## ZnSiP₂ in I4̄2d, no. 122
ML-DD-r2SCANH with spin-orbit coupling results
smallest vertical gap relative to the band gap Eg, both from DD-r2SCANH: 0.000 eV

## Rb2LaBiSe4 in P2/m
ML-r2SCAN+rVV10 results
hole DOS effective mass: 2.49 m_0

## RbHP₂O₆ in C2/c, no. 15
ML-r2SCAN + SOC results
spin-splitting parameter α of the valence band: 0.0000 eV Å

## orthorhombic SrV₂O₆(001)/tetragonal AlGaAs₂(001) [zincblende (100)]
ML-r2SCAN+rVV10 with HSE06 band edges results
ΔEc (SrV₂O₆ relative to AlGaAs₂): -1.04 eV

## Pt₄HfGaP₂ in Amm2, no. 38
ML-r2SCAN meta-GGA results
SOC-corrected formation energy: -0.76 eV atom⁻¹

## NiSr₂BaSb₂O in I4mm, no. 107
ML-r2SCAN+rVV10 results
vibrational contribution to the free energy at 100 K: 19.3 meV atom⁻¹

## Ir3ZrRh2 in P4/mmm
ML-r2SCAN meta-GGA results
smallest principal Drude plasma energy ħω_p: 4.72 eV

## Al₄PtSr in Cmcm, no. 63
ML-r2SCAN meta-GGA results
plasmonic figure of merit −ε′/ε″ at 633 nm: 0.37